Rough figures, taken from calculations and perturbed at random

At the approximate HSE06 level, the F-H pair (F<sub>i</sub>–H<sub>i</sub>) in germanium (Ge) shows a binding energy of the complex (neutral defects, isolated defects minus complex) of 1.85 eV.

At the approximate HSE06 level, the B-Cr pair (B<sub>Si</sub>–Cr<sub>i</sub>) in silicon (Si) shows a binding energy of the complex ((B<sub>Si</sub>-Cr<sub>i</sub>)<sup>•</sup> from B<sub>Si</sub>′ + Cr<sub>i</sub><sup>•</sup> + h⁺, isolated defects minus complex) of 0.46 eV.

At the approximate HSE06 level, the N-vacancy pair (N<sub>O</sub>–V<sub>O</sub>) in ferroelectric orthorhombic hafnium dioxide (remark: a level of N_O–v_O may be missing) shows a binding energy of the complex ((N<sub>O</sub>-V<sub>O</sub>)<sup>×</sup> from N<sub>O</sub>′ + V<sub>O</sub><sup>•</sup>, isolated defects minus complex) of 0.75 eV.

According to approximate HSE06, the H-H pair (H<sub>i</sub>–H<sub>i</sub>) in α-aluminium oxide has a binding energy of the complex (E<sub>F</sub> at the CBM, isolated defects minus complex) of -0.56 eV.